A fitted model's guesses.

Calculations on a tungsten substitutional on tantalum (W_{Ta}) in trilithium tantalate (Li3TaO4) in C2/c, no. 15 with ML-DD-RSH-CAM (remark: further charges may be stable) yield a (1+/0) CTL above the VBM of 5.12 eV. Calculations on a vanadium substitutional on magnesium in Mg5 O6 Zn1 in C2/m, no. 12 with ML-HSE06 hybrid DFT (remark: further charges may be stable) yield a (1+/0) CTL above the VBM of 3.68 eV. With ML-HSE06 hybrid DFT, we obtain for a zinc substitutional on gallium (Zn_{Ga}) in ordered GaAs0.875P0.125 in F-43m, no. 216 (remark: further charges may be stable) a (1+/0) CTL above the VBM of 0.01 eV. With ML-DD-RSH-CAM, we obtain for O vacancy in YMo2SbO9 in C2/c (remark: further charges may be stable) a (1+/0) CTL above the VBM of 4.42 eV. With ML-HSE06 hybrid DFT, we obtain for a nitrogen substitutional on germanium (N_{Ge}) in Ge3 Se2 Te1 in P3m1, no. 156 (remark: further charges may be stable) a (1+/0) CTL above the VBM of 0.12 eV. With ML-r2SCAN with HSE06 band edges, we obtain for N on O's site in MgSiO3 in C2/c (remark: further charges may be stable) a (1+/0) CTL above the VBM of 1.04 eV. Calculations on lithium in an interstitial position (Li_{i}) in copper(I) dicyanamide (CuC2N3) in Cmcm, no. 63 with ML-r2SCAN+rVV10 with HSE06 band edges (remark: further charges may be stable) yield a (1+/0) CTL above the VBM of 2.83 eV. Calculations on a missing phosphorus atom (V_{P}) in O3 P4 in Fdd2, no. 43 with ML-DD-RSH-CAM (remark: further charges may be stable) yield a (1+/0) CTL above the VBM of 1.01 eV. Calculations on a titanium substitutional on aluminum (Ti_{Al}) in TmAG (Tm3Al5O12) in Pm, no. 6 with ML-r2SCAN+rVV10 with HSE06 band edges (remark: further charges may be stable; 4f levels left out) yield a (1+/0) CTL above the VBM of 4.19 eV. Calculations on a nickel substitutional on bismuth (Ni_{Bi}) in bismuth trisulfide (Bi2S3) in Pnma, no. 62 with ML-DD-RSH-CAM (remark: further charges may be stable) yield a (1+/0) CTL above the VBM of 0.27 eV. With ML-HSE06 hybrid DFT, we obtain for S on Mo's site in ReTcMo2S8 in P21 (remark: further charges may be stable) a (1+/0) CTL above the VBM of 0.18 eV. With ML-HSE06 hybrid DFT, we obtain for a missing aluminum atom (V_{Al}) in Al1 Ga2 O9 Sc3 in P2/m, no. 10 (remark: further charges may be stable) a (1+/0) CTL above the VBM of 1.16 eV. With ML-DD-RSH-CAM, we obtain for hydrogen in an interstitial position (H_{i}) in Mg6 O8 Ti1 in Fm-3m, no. 225 (remark: further charges may be stable) a (1+/0) CTL above the VBM of 5.44 eV. With ML-HSE06 hybrid DFT, we obtain for Ga on In's site in InGa2As3 in Cc (remark: further charges may be stable) a (1+/0) CTL above the VBM of 0.01 eV. With ML-r2SCAN+rVV10 with HSE06 band edges, we obtain for a fluorine substitutional on tellurium (F_{Te}) in molybdenum(IV) telluride (MoTe2) in P6_3/mmc, no. 194 (remark: further charges may be stable) a (1+/0) CTL above the VBM of 0.57 eV. With ML-HSE06 hybrid DFT, we obtain for a hafnium substitutional on oxygen (Hf_{O}) in zinc metagermanate (ZnGeO3) in R-3, no. 148 (remark: further charges may be stable) a (1+/0) CTL above the VBM of 3.78 eV.